Surrogate-model predictions

polar orthorhombic HfO2, Ca substituting for Hf as a nearest neighbour of S at a site normally held by O
functional: ML-estimated HSE06
binding energy evaluated at the conduction band's bottom: 0 eV

4H-SiC [P63mc], As_C-C_Si complex
functional: ML-HSE06
binding energy of the 0 complex: 1.37 eV